# ML estimates for real and hypothetical materials (not simulated directly)

## Ni2Sc2O5 (120) in Pna21
ML-r2SCAN results
adsorption energy of CO by r2SCAN: -1.0 eV

## NbAlFe3Ni4Ru in P-62m
ML-r2SCAN results
shear modulus: 74 GPa

## La5Er4Te in Immm
ML-r2SCAN+rVV10 results
plasma frequency: 2.4 eV

## fcc Rh (111)
ML-RPBE results
adsorption energy of OH by RPBE: 0.4 eV

## ScIr2 on a silicon (100) substrate, with interfacial W
ML-r2SCAN results
interface energy: -0.1 J/m²

## SrSn (010) (Cmcm)/AgPSb2 (101) (I-42d) interface
ML-r2SCAN+rVV10 with HSE06 band edges results
remark: this method failed a lab check
electron barrier: 0.2 eV

## NbMg2Zn2 in P4/mbm
ML-r2SCAN results
shear modulus: 46 GPa

## monolayer GaTe on Ag(110)
ML-r2SCAN+rVV10 results
unrelaxed work of separation: 0.6 J/m²

## BaYMgTaO6 in Pc, (010) surface
ML-r2SCAN results
ionization energy: 5.8 eV

## amorphous Y71Hf29 oxide
ML-r2SCAN with HSE06's shift results
remark: a learned potential made the glass; this method failed a lab check
predicted Tauc gap: 5.4 eV

## Lu2Zn2O5 in Pnma
ML-r2SCAN results
electronic permittivity: 4.0

## Nb2CuP in P21/m
ML-r2SCAN results
phonon-limited resistivity at 300 K: 35 μΩ cm

## V2TcSi2 in C2/m
ML-r2SCAN results
predicted band gap: 0.0 eV

## MnTl2HgBr2F4 in P4/mmm
ML-r2SCAN+rVV10 results
hole mass: 1.3 m_e

## crystalline AgCu deposited on a-HfO2, with 2 O/nm² at the interface
ML-r2SCAN results
remark: a learned potential made the glass
unrelaxed work of separation: 1.9 J/m²

## bilayer HfI3
ML-r2SCAN+rVV10 results
remark: this method failed a lab check
work of separation: 0.22 J/m²

## antifluorite-type lithium oxide (110)/nickel monoaluminide (110) interface
ML-r2SCAN+rVV10 with HSE06 band edges results
electron barrier: 3.3 eV

## a-Te62Ge24Sb14
ML-HSE06 results
remark: a learned potential made the glass
predicted gap without tail states: 1.2 eV

## CrNi9In2 (100) in P4/mmm
ML-r2SCAN results
surface energy: 2.0 J/m2

## a-Si0.67Y0.33OxNy (N/(N+O) = 0.5)
ML-r2SCAN results
remark: a learned potential made the glass
static dielectric constant: 12

## Pd3Sn (111) (Pm-3m)/carbon (100) (Fd-3m) interface, coincidence cell 2
ML-r2SCAN+rVV10 with HSE06 band edges results
remark: this method failed a lab check
electron barrier: 4.3 eV

## ordered Rb0.4Li0.6Br in C2/m
ML-r2SCAN results
energy of formation: -1.8 eV/atom

## boron phosphide (110) (F-43m)/YNiBi (110) (F-43m) junction
ML-r2SCAN+rVV10 results
remark: this method failed a lab check
work of separation: 1.9 J/m²

## DyAgSn2Te3S3 in Cmc21
ML-r2SCAN+rVV10 results
hole mass: 0.7 m_e